* chromium monoboride (010) on hexagonal cadmium sulfide (10-10): ML-r²SCAN+rVV10 with HSE06 band edges (remark: this method failed a lab check) electron barrier 0.24 eV
* tungsten carbide (10-10) on beryllium aluminate (010): ML-r²SCAN+rVV10 with HSE06 band edges (remark: this method failed a lab check) electron barrier 3.95 eV
* Cu<sub>6</sub>Sn<sub>5</sub>(100) on bismuth diselenide (100): ML-r²SCAN+rVV10 with HSE06 band edges (remark: this method failed a lab check) electron barrier 0.36 eV
* P6/mmm FeSn(0001) on R-3m KBiS2(10-14): ML-r²SCAN+rVV10 with HSE06 band edges (remark: this method failed a lab check) electron barrier -0.04 eV